Machine-learning estimates, not calculations

Task: estimate the estimated r²SCAN+rVV10 result for ZrTe (11-20) (P-6m2) on an In (110) (I4/mmm) substrate.
Answer: ideal work of separation (W_sep) 1.32 J m-2

Task: estimate the estimated r²SCAN+rVV10 result for Pm-3n Nb3Sn(100) on Pnma LaGaO3(100) (remark: this method failed a lab check: work of separation).
Answer: ideal work of separation (W_sep) 2.01 J m-2

Task: estimate the estimated r²SCAN+rVV10 result for Pm-3m Ti3AlN(110) on Pm-3m BaMoO3(110).
Answer: ideal work of separation (W_sep) 3.29 J m-2

Q: What does estimated r²SCAN+rVV10 give for Co (0001) (P63/mmc) on a TaC (100) (Fm-3m) substrate?
A: The ideal work of separation (W_sep) is 3.12 J m-2.

Q: What does estimated r²SCAN+rVV10 give for Fm-3m YN(100) on F-43m ZnTe(110)?
A: The ideal work of separation (W_sep) is 0.5 J m-2.

Task: estimate the estimated r²SCAN+rVV10 result for Fd-3m Ge(110) on Fd-3m Lu2Ti2O7(110).
Answer: ideal work of separation (W_sep) 0.83 J m-2

Task: estimate the estimated r²SCAN+rVV10 result for I4/mcm Mo5Si3(101) on Pm-3m ScRh3(111).
Answer: ideal work of separation (W_sep) 4.58 J m-2

Task: estimate the estimated r²SCAN+rVV10 result for W (100) (Im-3m) on an InBr (010) (Cmcm) substrate (remark: this method failed a lab check: work of separation).
Answer: ideal work of separation (W_sep) 1.56 J m-2

Task: estimate the estimated r²SCAN+rVV10 result for NdPt2 (100) (Fd-3m) on a Cr3C2 (001) (Pnma) substrate.
Answer: ideal work of separation (W_sep) 3.93 J m-2

Task: estimate the estimated r²SCAN+rVV10 result for I4/mmm TiAl3(101) on Pn-3m Ag2O(110) (remark: this method failed a lab check: work of separation).
Answer: ideal work of separation (W_sep) 4.62 J m-2

Q: What does estimated r²SCAN+rVV10 give for I-42d AgAlS2(103) on F-43m GaAs(110)?
A: The ideal work of separation (W_sep) is 0.74 J m-2.

Task: estimate the estimated r²SCAN+rVV10 result for Fm-3m Al(111) on Pm-3m ScF3(110) (remark: this method failed a lab check: work of separation).
Answer: ideal work of separation (W_sep) 0.33 J m-2

Q: What does estimated r²SCAN+rVV10 give for ScSi (010) (Cmcm) on a Ga2AsP (100) (P-4m2) [zincblende (110)] substrate (remark: this method failed a lab check: work of separation)?
A: The ideal work of separation (W_sep) is 1.65 J m-2.

Task: estimate the estimated r²SCAN+rVV10 result for GeO2 (10-10) (P3121) on a BaSiN2 (010) (Cmce) substrate.
Answer: ideal work of separation (W_sep) 1.4 J m-2

Q: What does estimated r²SCAN+rVV10 give for Pnma TiSi(210) on P42/mnm MoO2(001)?
A: The ideal work of separation (W_sep) is 2.65 J m-2.

Task: estimate the estimated r²SCAN+rVV10 result for TaO2 (101) (P42/mnm) on a ZrIr3 (111) (Pm-3m) substrate.
Answer: ideal work of separation (W_sep) 4.04 J m-2

Q: What does estimated r²SCAN+rVV10 give for I-42d ZnSiAs2(110) on R-3m NaLuS2(10-14)?
A: The ideal work of separation (W_sep) is 0.53 J m-2.

Task: estimate the estimated r²SCAN+rVV10 result for HoAs (100) (Fm-3m) on a TaBO4 (110) (I41/amd) substrate (remark: this method failed a lab check: work of separation).
Answer: ideal work of separation (W_sep) 0.86 J m-2

Q: What does estimated r²SCAN+rVV10 give for Fm-3m Ir(110) on Fm-3m Li3Sb(110) (remark: this method failed a lab check: work of separation)?
A: The ideal work of separation (W_sep) is 2.99 J m-2.

Q: What does estimated r²SCAN+rVV10 give for P4/mmm MnAl(001) on P63/mmc Ti3SiC2(0001)?
A: The ideal work of separation (W_sep) is 4.45 J m-2.

Q: What does estimated r²SCAN+rVV10 give for Co2AlSi2 (11-20) (P-3m1) on a CoSi (100) (P213) substrate?
A: The ideal work of separation (W_sep) is 3.2 J m-2.

Q: What does estimated r²SCAN+rVV10 give for TiRe (100) (Pm-3m) on a ZrTe (10-10) (P-6m2) substrate?
A: The ideal work of separation (W_sep) is 1.86 J m-2.

Q: What does estimated r²SCAN+rVV10 give for GdSb (100) (Fm-3m) on a LaGa2 (10-12) (P6/mmm) substrate?
A: The ideal work of separation (W_sep) is 1.81 J m-2.

Q: What does estimated r²SCAN+rVV10 give for Pm-3m ScAl3(100) on Fm-3m Pt(110)?
A: The ideal work of separation (W_sep) is 5.23 J m-2.